# Learned estimates of DFT results for real and hypothetical materials

- TiAl2 on 4H-SiC(000-1): ML-r2SCAN areal energy density of the interface 1.6 J m⁻²